Learned estimates of DFT results for possibly hypothetical materials

ML-r2SCAN with HSE06 band edges run on Zr3In on GaN(000-1) (remark: this method failed a lab check) finished: n-SBH = 0.14 eV
ML-r2SCAN with HSE06 band edges run on PtIn2/GaN(10-10) (remark: this method failed a lab check) finished: n-SBH = 1.42 eV
ML-r2SCAN with HSE06 band edges run on IrSi on 6H-SiC(0001) (remark: this method failed a lab check) finished: n-SBH = 1.65 eV
ML-r2SCAN with HSE06 band edges run on TaPd2/Si(001) (remark: this method failed a lab check) finished: n-SBH = 0.57 eV
ML-r2SCAN with HSE06 band edges run on SrSi/O-terminated diamond(001) (remark: this method failed a lab check) finished: n-SBH = 3.22 eV
ML-r2SCAN with HSE06 band edges run on La2Ni3/diamond(110) (remark: this method failed a lab check) finished: n-SBH = 4.11 eV
ML-r2SCAN with HSE06 band edges run on ZrGa2 on O-terminated diamond(111) (remark: this method failed a lab check) finished: n-SBH = 4.02 eV
ML-r2SCAN with HSE06 band edges run on ZrGa/α-Ga2O3(0001) (remark: this method failed a lab check) finished: n-SBH = 0.16 eV
ML-r2SCAN with HSE06 band edges run on ZrPd3/Si(001) (remark: this method failed a lab check) finished: n-SBH = 0.52 eV
ML-r2SCAN with HSE06 band edges run on ScPd2Ga/3C-SiC(110) (remark: this method failed a lab check) finished: n-SBH = 0.68 eV
ML-r2SCAN with HSE06 band edges run on TiRe on AlGaAs2(001) (remark: this method failed a lab check) finished: n-SBH = 0.83 eV
ML-r2SCAN with HSE06 band edges run on ZrZn/c-BN(110) (remark: this method failed a lab check) finished: n-SBH = 3.15 eV